Values estimated by a neural network for real and hypothetical materials.

Ba0.5Sr0.5HfO3/KSbO3 heterojunction grown on PbZrO3(001) by an ML model of a dielectric-dependent hybrid + SOC (remark: this method failed a lab check) → Ev(Ba0.5Sr0.5HfO3) - Ev(KSbO3) -0.22 eV
β-Ga2O3/β-AlIn0.25Ga0.75O3 heterojunction grown on β-Al0.75Ga1.25O3(010) by an ML model of a dielectric-dependent hybrid + SOC (remark: this method failed a lab check) → Ev(β-Ga2O3) - Ev(β-AlIn0.25Ga0.75O3) 0.06 eV
La0.5Bi0.5ScO3/Sr0.5Ca0.5Zr0.5Ti0.5O3 heterojunction grown on SrTiO3(001) by an ML model of a dielectric-dependent hybrid + SOC (remark: this method failed a lab check) → Ev(La0.5Bi0.5ScO3) - Ev(Sr0.5Ca0.5Zr0.5Ti0.5O3) 1.24 eV
β-Al1.5In0.5O3/β-In0.25Ga1.75O3 heterojunction grown on β-Al0.25In0.5Ga1.25O3(010) by an ML model of a dielectric-dependent hybrid + SOC (remark: this method failed a lab check) → Ev(β-Al1.5In0.5O3) - Ev(β-In0.25Ga1.75O3) -0.22 eV
PbZr0.25Sn0.75O3/KNbO3 heterojunction grown on BaSn0.5Ti0.5O3(001) by an ML model of a dielectric-dependent hybrid + SOC (remark: this method failed a lab check) → Ev(PbZr0.25Sn0.75O3) - Ev(KNbO3) 0.38 eV
KNbO3/LaAl0.75Lu0.25O3 heterojunction grown on LaAl0.75Lu0.25O3(001) by an ML model of a dielectric-dependent hybrid + SOC (remark: this method failed a lab check) → Ev(KNbO3) - Ev(LaAl0.75Lu0.25O3) -0.31 eV
PbSn0.25Ti0.75O3/CaZr0.75Ti0.25O3 on BaSnO3(001) by an ML model of a dielectric-dependent hybrid + SOC (remark: this method failed a lab check) → Ev(PbSn0.25Ti0.75O3) - Ev(CaZr0.75Ti0.25O3) 1.08 eV
SrSnO3/NaTaO3 heterojunction grown on NaTaO3(001) by an ML model of a dielectric-dependent hybrid + SOC (remark: this method failed a lab check) → Ev(SrSnO3) - Ev(NaTaO3) -0.23 eV
KNbO3/SrGeO3 heterojunction grown on LSAT(001) by an ML model of a dielectric-dependent hybrid + SOC (remark: this method failed a lab check) → Ev(KNbO3) - Ev(SrGeO3) -0.18 eV
Ba0.5Ca0.5Hf0.25Ti0.75O3/Ba0.5Pb0.5HfO3 heterojunction grown on GdScO3(001) by an ML model of a dielectric-dependent hybrid + SOC (remark: this method failed a lab check) → Ev(Ba0.5Ca0.5Hf0.25Ti0.75O3) - Ev(Ba0.5Pb0.5HfO3) -0.58 eV
La0.5Bi0.5InO3/Ba0.5Sr0.5Sn0.25Ti0.75O3 on CaHf0.25Sn0.75O3(001) by an ML model of a dielectric-dependent hybrid + SOC (remark: this method failed a lab check) → Ev(La0.5Bi0.5InO3) - Ev(Ba0.5Sr0.5Sn0.25Ti0.75O3) 0.81 eV
Ca0.5Pb0.5SnO3/LaAl0.25Sc0.75O3 heterojunction grown on Ba0.5Pb0.5Ti0.25Ge0.75O3(001) by an ML model of a dielectric-dependent hybrid + SOC (remark: this method failed a lab check) → Ev(Ca0.5Pb0.5SnO3) - Ev(LaAl0.25Sc0.75O3) 0.76 eV
NaSbO3/YGaO3 heterojunction grown on YInO3(001) by an ML model of a dielectric-dependent hybrid + SOC (remark: this method failed a lab check) → Ev(NaSbO3) - Ev(YGaO3) -0.53 eV
PbGeO3/CaHfO3 heterojunction grown on NdGaO3(001) by an ML model of a dielectric-dependent hybrid + SOC (remark: this method failed a lab check) → Ev(PbGeO3) - Ev(CaHfO3) 1.02 eV
AgTaO3/PbZr0.5Hf0.5O3 heterojunction grown on Ba0.5Pb0.5TiO3(001) by an ML model of a dielectric-dependent hybrid + SOC (remark: this method failed a lab check) → Ev(AgTaO3) - Ev(PbZr0.5Hf0.5O3) -0.23 eV
KTaO3/SrSnO3 on Ba0.5Pb0.5Zr0.5Sn0.5O3(001) by an ML model of a dielectric-dependent hybrid + SOC (remark: this method failed a lab check) → Ev(KTaO3) - Ev(SrSnO3) 0.59 eV